{"formula": "Al1 Co3 Cu1 Si3", "sg": "No. 1", "xc": "ML-r2SCAN", "formation energy from the elements [eV per atom]": -0.35}
{"formula": "Sr8Bi4O17", "sg": "P1", "xc": "ML-r2SCAN", "formation energy from the elements [eV per atom]": -2.21}
{"formula": "Bi1 Sn2 Sr2", "sg": "No. 28", "xc": "ML-r²SCAN+rVV10", "formation energy from the elements [eV per atom]": -0.73}
{"formula": "Al1 In4 Mn2 Nb3 O18 Pd2", "sg": "No. 1", "xc": "ML-r2SCAN", "formation energy from the elements [eV per atom]": -2.17}